ML estimates (not simulated directly):

Sr<sub>3</sub>AsP<sub>2</sub> (No. 189)
functional: ML-DFT-r2SCAN
ε<sub>s</sub>: 11.8

Ba<sub>2</sub>V<sub>4</sub>Te<sub>3</sub>O<sub>18</sub> (No. 15)
functional: ML-DFT-r2SCAN
ε<sub>s</sub>: 15.4

SrMnO<sub>3</sub> (No. 62)
functional: ML-r2SCAN+U and HSE06
ε<sub>s</sub>: 29.3

CaNb<sub>2</sub>O<sub>6</sub> (No. 20)
functional: ML-r2SCANh
ε<sub>s</sub>: 41.8

AgMgUS<sub>4</sub> (No. 74)
functional: ML-r2SCANh
ε<sub>s</sub>: 12.8

TlBiS2 (R-3m)
functional: ML-r2SCAN+rVV10
ε<sub>s</sub>: 96

SrZn<sub>2</sub>N<sub>2</sub> (No. 164)
functional: ML-DFT-r2SCAN
ε<sub>s</sub>: 20.1

KNiSbO<sub>4</sub> (No. 8)
functional: ML-r2SCAN+U and HSE06
ε<sub>s</sub>: 8.0

AgCuAl<sub>2</sub>S<sub>4</sub> (No. 7)
functional: ML-DFT-r2SCAN
ε<sub>s</sub>: 7.8

Al<sub>2</sub>VO(BO<sub>3</sub>)<sub>2</sub> (No. 155)
functional: ML-r2SCAN+U, with HSE06's ε∞
ε<sub>s</sub>: 4.87

Na2In5Sb5 (Cmc21)
functional: ML-r2SCAN and r2SCAN+rVV10
ε<sub>s</sub>: 24.3

BaZrHgTe2O9 (P-31c)
functional: ML-DFT-r2SCAN
ε<sub>s</sub>: 14.0